{"formula": "orthorhombic perovskite scandium chromite", "xc": "ML-DFT-r2SCAN", "estimated band gap [eV]": 2.45}